Machine-learning estimates, not calculations

Crystal  Case  Method  Pairing energy (Ba_Sn′ + Zn_Sn′ -> (Ba_Sn–Zn_Sn)′′, positive = bound) [eV]
rutile O2Sn  Ba_Sn–Zn_Sn center  surrogate HSE06 hybrid DFT  1.09